ML-HSE06 + spin-orbit coupling predicts that an Al₀.₁₂₅Ga₀.₈₇₅As₀.₅Sb₀.₅/In₀.₅₆₂₅Ga₀.₄₃₇₅As heterostructure, strained to In₀.₃₇₅Al₀.₆₂₅As (001) (remark: this method failed a lab check) has a hole barrier from the first layer into the second layer of 0.33 eV.
ML-HSE06 + spin-orbit coupling gives an InAs/In₀.₅Al₀.₅As heterostructure, strained to In₀.₃₇₅Al₀.₆₂₅As (001) (remark: this method failed a lab check) a hole barrier from the first layer into the second layer of 0.44 eV.
ML-HSE06 + spin-orbit coupling predicts that Cd0.625Mg0.375S/Si0.90625Sn0.09375 on Ge(110) (remark: this method failed a lab check) has a hole barrier from the first layer into the second layer of -1.86 eV.
ML-HSE06 + spin-orbit coupling predicts that an Al₀.₉₃₇₅Ga₀.₀₆₂₅Sb/Al₀.₁₂₅Ga₀.₈₇₅As₀.₁₂₅Sb₀.₈₇₅ heterostructure, strained to InP (001) (remark: this method failed a lab check) has a hole barrier from the first layer into the second layer of -0.27 eV.
ML-HSE06 + spin-orbit coupling gives a ZnS₀.₀₆₂₅Se₀.₈₇₅Te₀.₀₆₂₅/AlP heterostructure, strained to ZnSe (001) (remark: this method failed a lab check) a hole barrier from the first layer into the second layer of 0.06 eV.
ML-HSE06 + spin-orbit coupling predicts that an In₀.₃₇₅Ga₀.₆₂₅P/In₀.₇₅Ga₀.₂₅P heterostructure, strained to GaAs (001) (remark: this method failed a lab check) has a hole barrier from the first layer into the second layer of -0.06 eV.
ML-HSE06 + spin-orbit coupling predicts that GaAs/Hg0.0625Mg0.9375S0.9375Te0.0625 on GaAs(001) (remark: this method failed a lab check) has a hole barrier from the first layer into the second layer of 1.67 eV.
ML-HSE06 + spin-orbit coupling predicts that In0.375Ga0.625As/Al0.875Ga0.125As0.8125P0.1875 on AlP0.625Sb0.375(001) (remark: this method failed a lab check) has a hole barrier from the first layer into the second layer of 0.58 eV.